Machine-learning estimates, not calculations

According to surrogate r²SCAN+rVV10, P-62m Pd2Si(10-10) on Fm-3m LaMg3(100) has a work of separation of 2.89 J m-2. According to surrogate r²SCAN+rVV10, PmPo (100) [Fm-3m] with a Ta3B2 (100) [P4/mbm] overlayer has a work of separation of 2.36 J m-2. According to surrogate r²SCAN+rVV10, calcium stannate (10-14) [R-3] with a LiPd (10-10) [P-6m2] overlayer (remark: this method failed a lab check: work of separation) has a work of separation of 1.64 J m-2. At the surrogate r²SCAN+rVV10 level, lithium selenide (111) [Fm-3m] with a dicobalt boride (110) [I4/mcm] overlayer (remark: this method failed a lab check: work of separation) shows a work of separation of 1.73 J m-2. According to surrogate r²SCAN+rVV10, Pm-3m ThRh3(110) on I41/amd Sn(100) has a work of separation of 3.65 J m-2. According to surrogate r²SCAN+rVV10, ZrRu (110) [Pm-3m] with a Zr2InN (0001) [P63/mmc] overlayer has a work of separation of 3.87 J m-2. At the surrogate r²SCAN+rVV10 level, Mg3NF3 (100) [Pm-3m] with a scandium monosilicide (111) [Cmcm] overlayer (remark: this method failed a lab check: work of separation) shows a work of separation of 0.94 J m-2. At the surrogate r²SCAN+rVV10 level, thallium bismuth telluride (01-12) [R-3m] with a beryllium oxide (10-10) [P63mc] overlayer shows a work of separation of 0.49 J m-2. According to surrogate r²SCAN+rVV10, ScNiSb (100) [F-43m] with a TbHg (100) [Pm-3m] overlayer (remark: this method failed a lab check: work of separation) has a work of separation of 2.32 J m-2. At the surrogate r²SCAN+rVV10 level, Ti3AlN (100) [Pm-3m] with an yttrium disilicide (10-10) [P6/mmm] overlayer shows a work of separation of 3.6 J m-2. At the surrogate r²SCAN+rVV10 level, holmium (10-10) [P63/mmc] with a zirconium dodecaboride (100) [Fm-3m] overlayer shows a work of separation of 3.99 J m-2. At the surrogate r²SCAN+rVV10 level, P63mc CdS(10-10) on P4/nbm BaAl2Te4(100) shows a work of separation of 0.28 J m-2. According to surrogate r²SCAN+rVV10, osmium (0001) in contact with TiO2-terminated strontium titanate (001) (remark: this method failed a lab check: a work of adhesion's change between two substrates) has a work of separation of 1.71 J m-2. According to surrogate r²SCAN+rVV10, Nb3Te (110) [Pm-3n] with a tungsten carbide (10-10) [P-6m2] overlayer has a work of separation of 5.07 J m-2. At the surrogate r²SCAN+rVV10 level, titanium nitride (100) [Fm-3m] with a nickel subsulfide (10-11) [R32] overlayer shows a work of separation of 1.26 J m-2. At the surrogate r²SCAN+rVV10 level, P4/mbm Hf3Si2(111) on P-6m2 ZrTe(10-10) shows a work of separation of 1.45 J m-2. At the surrogate r²SCAN+rVV10 level, Pm-3m Ca3SnO(110) on F-43m AgI(110) shows a work of separation of 1.57 J m-2. According to surrogate r²SCAN+rVV10, FeNi3 (110) [Pm-3m] with a lutetium monosulfide (100) [Fm-3m] overlayer has a work of separation of 2.53 J m-2. At the surrogate r²SCAN+rVV10 level, zinc monoarsenide (010) [Pbca] with a zinc silicon arsenide (110) [I-42d] overlayer shows a work of separation of 1.1 J m-2. According to surrogate r²SCAN+rVV10, HoTl (111) [Pm-3m] with a MgAu (110) [Pm-3m] overlayer has a work of separation of 1.73 J m-2. According to surrogate r²SCAN+rVV10, CaZnF4 (001) [I41/a] with a LaMg3 (100) [Fm-3m] overlayer (remark: this method failed a lab check: work of separation) has a work of separation of 1.79 J m-2. According to surrogate r²SCAN+rVV10, lanthanum monosulfide (100) [Fm-3m] with a titanium (0001) [P63/mmc] overlayer has a work of separation of 1.99 J m-2. At the surrogate r²SCAN+rVV10 level, F-43m AlP(110) on Pnma LaGaO3(001) shows a work of separation of 2.07 J m-2. According to surrogate r²SCAN+rVV10, R-3m PtTe(0001) on Fm-3m PtIn2(111) has a work of separation of 0.87 J m-2.